| crystal | symmetry | theory | zero-point energy (ZPE) [meV atom⁻¹] |
|---|---|---|---|
| La6Co2Ni | P-31m | ML-r2SCAN meta-GGA | 16 |
| Mn3Ge3Sb3Te13 | P2/m | ML-r2SCAN+rVV10 | 19 |
| BaCu2SnS4 | C222_1 | ML-r2SCAN meta-GGA | 33 |
| Ba15Hf2Co3Si13 | C2/m | ML-r2SCAN meta-GGA | 26 |
| MnHf(NbO4)2 | P2_1/m | ML-r2SCAN+U | 68 |
| Cs2UCrBr3Cl4 | P-1 | ML-r2SCAN+U+rVV10 | 21 |
| RbLi2As | Pmmn | ML-r2SCAN meta-GGA | 38 |
| NaLi3Ga2H12 | P-1 | ML-r2SCAN meta-GGA | 143 |
| PtCu2 | Pnnm | ML-r2SCAN meta-GGA | 29 |
| RbNdTe2 | R-3m | ML-r2SCAN+rVV10 | 16 |
| Tb3MnAlS7 | P63 | ML-r2SCAN meta-GGA | 39 |
| Ag2Be17S18 | P-421m | ML-r2SCAN meta-GGA | 68 |
| Sr2ZnSiS5 | Cc | ML-r2SCAN+rVV10 | 40 |
| ScHf3N5 | Cmcm | ML-r2SCAN meta-GGA | 68 |
| YTiSi2O7 | C2 | ML-r2SCAN+U | 87 |
| Cs2LiHoBr6 | Fm-3m | ML-r2SCAN+rVV10 | 18 |